ML-r2SCAN meta-GGA gives ordered YS0.75Te0.25 (I4/mmm, No. 139) a volume-normalized absorption cross section of a small nanosphere in water (700–1350 nm) of 5.94 μm²/μm³.
ML-r2SCAN meta-GGA gives Sc2CuB10 (Pbam) a volume-normalized absorption cross section of a small nanosphere in water (700–1350 nm) of 8.30 μm²/μm³.
ML-r2SCAN meta-GGA gives Pt15ZnSn4 (P4/mmm) a volume-normalized absorption cross section of a small nanosphere in water (700–1350 nm) of 2.24 μm²/μm³.
ML-r2SCAN+rVV10 gives BiNp3Te (P2_1/m, No. 11) a volume-normalized absorption cross section of a small nanosphere in water (700–1350 nm) of 5.63 μm²/μm³.
ML-r2SCAN meta-GGA gives VAg6 (R-3, No. 148) a volume-normalized absorption cross section of a small nanosphere in water (700–1350 nm) of 3.51 μm²/μm³.
ML-r2SCAN meta-GGA predicts that Y3GaN2 (P63/mmc) has a volume-normalized absorption cross section of a small nanosphere in water (700–1350 nm) of 7.61 μm²/μm³.
ML-r2SCAN meta-GGA predicts that V6W2Al (C2/m) has a volume-normalized absorption cross section of a small nanosphere in water (700–1350 nm) of 3.68 μm²/μm³.
ML-r2SCAN meta-GGA predicts that Pb2Ti2C (R-3m, No. 166) has a volume-normalized absorption cross section of a small nanosphere in water (700–1350 nm) of 4.12 μm²/μm³.
ML-r2SCAN+rVV10 predicts that La2BaSN (P4/mmm, No. 123) has a volume-normalized absorption cross section of a small nanosphere in water (700–1350 nm) of 16.5 μm²/μm³.
ML-r2SCAN meta-GGA predicts that ZnCu3Zr (C2/c, No. 15) has a volume-normalized absorption cross section of a small nanosphere in water (700–1350 nm) of 4.62 μm²/μm³.
ML-r2SCAN meta-GGA gives MgInNi13Mo4Rh2 (C2/m) a volume-normalized absorption cross section of a small nanosphere in water (700–1350 nm) of 2.88 μm²/μm³.
ML-r2SCAN meta-GGA predicts that La2Rh3PtSi4 (P-4m2) has a volume-normalized absorption cross section of a small nanosphere in water (700–1350 nm) of 6.30 μm²/μm³.